Estimates, from a fitted model

# ML-estimated work function [eV]; ML-estimated heat conductivity [W/(cm K)]; ML-estimated volume per atom [Å³]; ML-estimated formation enthalpy [eV/atom]
Cu₀.₉Ag₀.₁ is 4.5 2.88 12.35 0.02
BaNi is 2.3 0.0331 28.6 -0.05
CuZnCe₂ is 2.9 0.092 24.8 -0.24
HgCoO2 is 5.2 0.081 12.65 -0.95
Pm-3m Ce0.5Dy0.5B6.2 is 2.9 0.413 9.74 -0.52
La₁.₂Sr₁.₈Zn₂O₇ is 4.6 0.0200 13.64 -2.60
Ce₀.₈La₀.₂B₆.₂ is 2.5 0.419 10.16 -0.55
Ga₄GeSe₈ is 5.3 0.0137 25.0 -0.69
Ru₀.₉Ni₀.₁ is 5.0 0.60 13.41 0.03
Lu₀.₈Co₈.₂S₈ is 5.0 0.0291 14.44 -0.65
Zn₄Rh₃Dy₂ is 3.9 0.290 17.16 -0.62
RuFeYbO₅ is 4.8 0.0443 11.60 -2.13
BaB2Se4 is 4.6 0.0146 24.1 -0.88
Eu₀.₉₄Gd₀.₀₆ is 2.5 0.0115 47.0 -0.07
In₀.₀₄Ga₀.₉₆P is 5.0 0.375 20.5 -0.51
Zn₁.₆₇Sn₀.₃₃N₂ is 4.7 0.107 11.73 -0.07